Surrogate-model predictions

Crystal, Functional, Remark, Result
I4/mcm W5Si3(100) on Cmcm NiB(111), ML-predicted r²SCAN+rVV10, -, work of separation (WoS) 2.79 J/m^2
ZrGe2 (021)/Nb3B2 (100) junction, ML-predicted r²SCAN+rVV10, -, work of separation (WoS) 3.07 J/m^2
Au (001) on a Ta-terminated 211 MAX-structured Ta2AlC (0001) substrate, ML-predicted r²SCAN+rVV10, "this method has passed no lab check, and failed one on pairs that react", interfacial cleavage energy 4.15 J/m^2
Ti2GaN (0001)/Ba4Ta2O9 (0001) junction, ML-predicted r²SCAN+rVV10, this method failed a lab check: work of separation, work of separation (WoS) 0.49 J/m^2
α-W (110)/LaCd (110) junction, ML-predicted r²SCAN+rVV10, -, work of separation (WoS) 3 J/m^2
Pm-3n Mo3Si(110) on Ia-3 AgSbF6(110), ML-predicted r²SCAN+rVV10, this method failed a lab check: work of separation, work of separation (WoS) 3.23 J/m^2
RuO2 (100)/MoP (10-10) junction, ML-predicted r²SCAN+rVV10, -, work of separation (WoS) 2.22 J/m^2
PaN (100)/cubic GaN (110) junction, ML-predicted r²SCAN+rVV10, this method failed a lab check: work of separation, work of separation (WoS) 2.22 J/m^2
HfTe3 (001)/LiF (100) junction, ML-predicted r²SCAN+rVV10, this method failed a lab check: work of separation, work of separation (WoS) 0.23 J/m^2
CoPt (001)/Ag2BaS2 (10-11) junction, ML-predicted r²SCAN+rVV10, this method failed a lab check: work of separation, work of separation (WoS) 1.78 J/m^2
TiAl3 (112)/LiZnN (110) junction, ML-predicted r²SCAN+rVV10, this method failed a lab check: work of separation, work of separation (WoS) 2.3 J/m^2
CuGaSe2 (110)/CaTiO3 (001) junction, ML-predicted r²SCAN+rVV10, -, work of separation (WoS) 0.98 J/m^2
LaCu2 (10-10)/rhombohedral Ga2O3 (0001) junction, ML-predicted r²SCAN+rVV10, this method failed a lab check: work of separation, work of separation (WoS) 2.81 J/m^2
Fm-3m CaTe(100) on R3m GeTe(11-20), ML-predicted r²SCAN+rVV10, -, work of separation (WoS) 0.47 J/m^2
Cmcm TaB(010) on Fm-3m CaF2(111), ML-predicted r²SCAN+rVV10, this method failed a lab check: work of separation, work of separation (WoS) 1.1 J/m^2
BaSiN2 (010)/K2SO4 (001) junction, ML-predicted r²SCAN+rVV10, -, work of separation (WoS) 0.79 J/m^2